Co3Ni on amorphous HfO2 with 7 O/nm² between them was studied in ML-r2SCAN (remark: a learned potential made the glass), where its work of adhesion Wad for rigid separation equals 2.64 J/m^2.
Within ML-r2SCAN, the MgAu/Al2O3 interface (remark: a learned potential made the glass) is found to have a work of adhesion Wad for rigid separation of 1.60 J/m^2.
Within ML-r2SCAN, the Pt3Hf/Al2O3 interface, with 7 interfacial O atoms per nm² (remark: a learned potential made the glass) is found to have a work of adhesion Wad for rigid separation of 3.06 J/m^2.
Within ML-r2SCAN, AgHf on amorphous Al2O3 (remark: a learned potential made the glass) is found to have a work of adhesion Wad for rigid separation of 1.52 J/m^2.
Within ML-r2SCAN, the Ti3Mo/ZrO2 interface, with 7 interfacial O atoms per nm² (remark: a learned potential made the glass) is found to have a work of adhesion Wad for rigid separation of 3.51 J/m^2.
MnW on amorphous HfO2 was studied in ML-r2SCAN (remark: a learned potential made the glass), where its work of adhesion Wad for rigid separation equals 3.03 J/m^2.
Within ML-r2SCAN, the VTa/HfO2 interface (remark: a learned potential made the glass) is found to have a work of adhesion Wad for rigid separation of 3.58 J/m^2.
Within ML-r2SCAN, the crystalline AuC/HfSiO4 interface, with 7 interfacial O atoms per nm² (remark: a learned potential made the glass) is found to have a work of adhesion Wad for rigid separation of 1.72 J/m^2.
the Ca3Ru/Al2O3 interface, with 2 interfacial O atoms per nm² was studied in ML-r2SCAN (remark: a learned potential made the glass), where its work of adhesion Wad for rigid separation equals 2.65 J/m^2.
the MnSb/HfSiO4 interface was studied in ML-r2SCAN (remark: a learned potential made the glass), where its work of adhesion Wad for rigid separation equals 0.09 J/m^2.
Within ML-r2SCAN, the crystalline TiTaC2/HfO2 interface (remark: a learned potential made the glass) is found to have a work of adhesion Wad for rigid separation of 1.72 J/m^2.
the Pd3Ru/HfO2 interface was studied in ML-r2SCAN (remark: a learned potential made the glass), where its work of adhesion Wad for rigid separation equals 1.31 J/m^2.
Within ML-r2SCAN, the PtSi3/SiO2 interface (remark: a learned potential made the glass) is found to have a work of adhesion Wad for rigid separation of 0.87 J/m^2.
Within ML-r2SCAN, the Ti3Be/HfSiO4 interface, with 4.5 interfacial O atoms per nm² (remark: a learned potential made the glass) is found to have a work of adhesion Wad for rigid separation of 2.45 J/m^2.
Within ML-r2SCAN, the crystalline VWC2/Al2O3 interface, with 4.5 interfacial O atoms per nm² (remark: a learned potential made the glass) is found to have a work of adhesion Wad for rigid separation of 2.12 J/m^2.
Within ML-r2SCAN, the Ru3Ag/Al2O3 interface (remark: a learned potential made the glass) is found to have a work of adhesion Wad for rigid separation of 0.88 J/m^2.
crystalline TaN on amorphous HfSiO4 was studied in ML-r2SCAN (remark: a learned potential made the glass), where its work of adhesion Wad for rigid separation equals 0.75 J/m^2.
the largely disordered BeMn/ZrO2 interface was studied in ML-r2SCAN (remark: a learned potential made the glass), where its work of adhesion Wad for rigid separation equals 3.25 J/m^2.
Within ML-r2SCAN, the ReZr/HfO2 interface, with 2 interfacial O atoms per nm² (remark: a learned potential made the glass) is found to have a work of adhesion Wad for rigid separation of 3.74 J/m^2.
crystalline HfMoC2 on amorphous HfSiO4 was studied in ML-r2SCAN (remark: a learned potential made the glass), where its work of adhesion Wad for rigid separation equals 1.29 J/m^2.
Within ML-r2SCAN, the largely disordered Pb3Ru/HfO2 interface, with 4.5 interfacial O atoms per nm² (remark: a learned potential made the glass) is found to have a work of adhesion Wad for rigid separation of 1.94 J/m^2.
Within ML-r2SCAN, the crystalline MoNb/HfO2 interface, with 7 interfacial O atoms per nm² (remark: a learned potential made the glass) is found to have a work of adhesion Wad for rigid separation of 2.72 J/m^2.
Within ML-r2SCAN, the crystalline TiMoN2/Al2O3 interface (remark: a learned potential made the glass) is found to have a work of adhesion Wad for rigid separation of 1.39 J/m^2.
the CaLa/HfO2 interface, with 4.5 interfacial O atoms per nm² was studied in ML-r2SCAN (remark: a learned potential made the glass), where its work of adhesion Wad for rigid separation equals 3.37 J/m^2.
Ir3V on amorphous SiO2 was studied in ML-r2SCAN (remark: a learned potential made the glass), where its work of adhesion Wad for rigid separation equals 0.89 J/m^2.
the W3Cd/HfSiO4 interface, with 2 interfacial O atoms per nm² was studied in ML-r2SCAN (remark: a learned potential made the glass), where its work of adhesion Wad for rigid separation equals 1.27 J/m^2.
the Rh3Ti/ZrO2 interface, with 2 interfacial O atoms per nm² was studied in ML-r2SCAN (remark: a learned potential made the glass), where its work of adhesion Wad for rigid separation equals 3.18 J/m^2.
Within ML-r2SCAN, the OsIr/Al2O3 interface, with 2 interfacial O atoms per nm² (remark: a learned potential made the glass) is found to have a work of adhesion Wad for rigid separation of 1.60 J/m^2.
Within ML-r2SCAN, the RuTi/Al2O3 interface (remark: a learned potential made the glass) is found to have a work of adhesion Wad for rigid separation of 2.86 J/m^2.
Within ML-r2SCAN, the largely disordered Zr3Ni/ZrO2 interface, with 7 interfacial O atoms per nm² (remark: a learned potential made the glass) is found to have a work of adhesion Wad for rigid separation of 3.64 J/m^2.
Within ML-r2SCAN, the Pt3Cr/Al2O3 interface (remark: a learned potential made the glass) is found to have a work of adhesion Wad for rigid separation of 1.62 J/m^2.
Within ML-r2SCAN, SiIr on amorphous Al2O3 (remark: a learned potential made the glass) is found to have a work of adhesion Wad for rigid separation of 1.64 J/m^2.